Machine-learning estimates, not calculations

With estimated HSE06 hybrid DFT, we obtain for a N-on-Ga antisite adjacent to a Sn atom occupying a Ga lattice site in wurtzite GaN (P6_3mc) (remark: shallow levels aren't counted) a (0/+) donor level above the valence band of 2.27 eV. Calculations on C at a substitutional site adjacent to the Mn interstitial in Si-I with estimated HSE06 hybrid DFT yield a binding energy (C_Si^{0} + Mn_i^{2+} → (C_Si-Mn_i)^{2+}, positive if bound) of -0.09 eV. With ML-estimated r2SCAN meta-GGA, we obtain for interstitial Sb (Sb_i) diffusion in α-quartz GeO2 (P3_121) (net charge +5) a migration barrier of 1.66 eV. With ML-estimated r2SCAN meta-GGA, we obtain for interstitial Si (Si_i) diffusion in ordered zinc-blende InGaAs2 (P-4m2) (net charge 0) a migration barrier of 0.57 eV. With estimated HSE06 hybrid DFT, we obtain for Li on Zn's site next to Sb on Zn's site in zinc-blende ZnS (F-43m) a binding energy (neutral pair from neutral constituents, positive if bound) of 3.03 eV. With ML-HSE06 hybrid DFT, we obtain for an O-on-N antisite adjacent to a Sc atom occupying a Si lattice site in sinoite (Si2N2O) (remark: shallow levels aren't counted) a (2-/0) transition level above the valence band of 5.45 eV. With ML-estimated HSE06 hybrid DFT, we obtain for the Fe interstitial adjacent to the Mn interstitial in zinc-blende GaAs a binding energy (neutral pair from neutral constituents, positive if bound) of 0.4 eV. With estimated HSE06 hybrid DFT, we obtain for Cl on O's site next to interstitial H in ZrSiO4 (I41/amd) a binding energy (Cl_O^{+} + H_i^{-} → (Cl_O-H_i)^{0}, positive if bound) of 0.98 eV.